Surrogate-model predictions

Pnma NiGe(001) on P-31m SrSb2O6(10-12)
functional: ML-predicted r2SCAN+rVV10
remark: this method failed a lab check: work of separation
work of separation: 1.74 J/m²

orthorhombic CaTi$_2$O$_4$(001) deposited on B1 TbTe(100)
functional: ML-predicted r2SCAN+rVV10
work of separation: 1.06 J/m²